Estimated by a model fitted to DFT

Compound & Functional & Remark & Work of separation [J/m²] \\
\hline
InGaO3(10-12) (P6_3/mmc)/Ag2SiS3(001) (P2_1/c) stack & estimated r2SCAN+rVV10 & - & 0.5 \\
MnIr(110) (P4/mmm)/TiAl3(101) (I4/mmm) stack & estimated r2SCAN+rVV10 & - & 4.2 \\
TiRe(111) (Pm-3m)/TaC(100) (Fm-3m) stack & estimated r2SCAN+rVV10 & - & 4.1 \\
TmTl(111) (Pm-3m)/Co2FeAl(111) (Fm-3m) stack & estimated r2SCAN+rVV10 & - & 3.3 \\
V(110) coating on Si-terminated RuSi(111) (caesium chloride structure) & estimated r2SCAN+rVV10 & this method has passed no lab check, and failed one on pairs that react & 4.5 \\
Ir(100) (Fm-3m)/Na(110) (Im-3m) stack & estimated r2SCAN+rVV10 & - & 2 \\
Al(111) (Fm-3m)/NaScO2(10-11) (R-3m) stack & estimated r2SCAN+rVV10 & this method failed a lab check: work of separation & 1 \\
Cu(110) (Fm-3m)/TmTl(111) (Pm-3m) stack & estimated r2SCAN+rVV10 & - & 2.5 \\
ZrH2(101) (I4/mmm)/NdSe(100) (Fm-3m) stack & estimated r2SCAN+rVV10 & - & 1.2 \\
W(110) coating on N-terminated Ti3AlN(001) (antiperovskite structure) & estimated r2SCAN+rVV10 & this method has passed no lab check, and failed one on pairs that react & 4.1 \\
BiOBr(001) (P4/nmm)/CdTe(110) (F-43m) stack & estimated r2SCAN+rVV10 & - & 0.2 \\
Pm-3m SrMg(100) on Fm-3m ScS(100) & estimated r2SCAN+rVV10 & - & 0.9 \\
CuAu3(111) (Pm-3m)/LaB6(111) (Pm-3m) stack & estimated r2SCAN+rVV10 & - & 2 \\
Pm-3m KMnF3(111) on Immm Sr2PdO3(001) & estimated r2SCAN+rVV10 & - & 0.7 \\
Pd2Ge(10-10) (P-62m)/NbTe4(100) (P4/mcc) stack & estimated r2SCAN+rVV10 & - & 1.4 \\
Fm-3m ThN(110) on Pnma NiSi(111) & estimated r2SCAN+rVV10 & - & 3.2 \\
CaAgAs(10-10) (P-62m)/CaCrO4(100) (I4_1/amd) stack & estimated r2SCAN+rVV10 & - & 0.9 \\
Rh(110) (Fm-3m)/IrO2(101) (P4_2/mnm) stack & estimated r2SCAN+rVV10 & - & 3.2 \\
AlN(10-10) (P6_3mc)/SiO2(110) (I-42d) stack & estimated r2SCAN+rVV10 & - & 2.8 \\
YB12(111) (Fm-3m)/Nb(110) (Im-3m) stack & estimated r2SCAN+rVV10 & - & 6.9 \\
Ga2AsP(100) (P-4m2) [zincblende (110)]/NdGaO3(100) (Pnma) stack & estimated r2SCAN+rVV10 & - & 1.5 \\
HfIr3(100) (Pm-3m)/Mo2N(001) (I4_1/amd) stack & estimated r2SCAN+rVV10 & - & 4.5 \\
AgMg(110) on Sn-ended SrSnO3(010) (orthorhombic perovskite structure) & estimated r2SCAN+rVV10 & this method failed a lab check: a work of adhesion's change between two substrates & 2.1 \\
Pnma SrH2(001) on Pmn21 Cu3PSe4(010) & estimated r2SCAN+rVV10 & - & 1.1 \\